C2/c Cu$_6$Sn$_5$ (001) contact to Pnnm RuAs$_2$ (010) by ML-r2SCAN+rVV10 with HSE06 band edges (remark: this method failed a lab check) => n-type Schottky barrier height 0.06 eV
non-crystalline Sn$_{0.73}$Al$_{0.14}$W$_{0.13}$O$_{2.06}$ by ML-r2SCAN with HSE06's shift (remark: a learned potential made the glass; this method failed a lab check) => estimated Tauc bandgap E$_g$ 3.18 eV
ordered La$_3$SnTe$_{1.5}$S$_{0.5}$ [I$\bar{4}$m2] by ML-r2SCAN+rVV10 => E$_{form}$ -1.65 eV atom⁻¹
Fm$\bar{3}$m SrO (100) grown on Pm$\bar{3}$m LaMg (111) by ML-r2SCAN+rVV10 (remark: this method failed a lab check) => W$_{sep}$ 1.10 J/m2
NiAl (110) on top of rock salt-structured KCl (001) by ML-r2SCAN+rVV10 with HSE06 band edges => n-type Schottky barrier height 3.65 eV
Na$_2$BiNbO$_6$ [R3], neutral O monovacancy (VO), oxygen chemical potential at its upper limit by ML-r²SCAN => formation energy 1.37 eV
R$\bar{3}$m Ba$_3$Nb$_2$O$_8$ (0001)/F$\bar{4}$3m CdS (100) heterostructure by ML-r2SCAN+rVV10 with HSE06 band edges => valence band lineup (film measured from the substrate) -1.58 eV
non-crystalline SiTiPO$_x$N$_y$ (Si:Ti:P = 76:15:9, O:N = 63:37) by ML-r²SCAN (remark: a learned potential made the glass) => estimated gap with tail states 1.93 eV
non-crystalline Si$_{0.73}$W$_{0.19}$Zr$_{0.08}$O$_{2.19}$ by ML-r2SCAN with HSE06's shift (remark: a learned potential made the glass; this method failed a lab check) => estimated Tauc bandgap E$_g$ 4.67 eV
CaPdW$_2$N$_4$ [Cmcm] by ML-r²SCAN => estimated band gap 0.00 eV
platinum containing dissolved manganese at 850 kelvin by ML-r²SCAN => grain boundary segregation free energy 0.09 eV
BaHfU2Ge3O15 [P-6c2], neutral Ge vacancy, Ge-rich by ML-r²SCAN => formation energy 8.92 eV
C2/c Bi$_2$Se$_3$O$_{10}$ (100)/F$\bar{4}$3m BP (110) heterostructure by ML-r2SCAN+rVV10 with HSE06 band edges => valence band lineup (film measured from the substrate) -2.50 eV
ScZr$_3$Sb$_4$ [P2/c] by ML-r²SCAN => plasma energy 3.66 eV
NiZn$_2$Al [P4/mmm], neutral Al monovacancy (VAl), aluminum chemical potential at its upper limit by ML-r²SCAN => formation energy 0.58 eV
TiAl (101) on top of delafossite-structured PtCoO$_2$ (01$\bar{1}$2) by ML-r2SCAN+rVV10 (remark: this method failed a lab check) => W$_{sep}$ 3.79 J/m2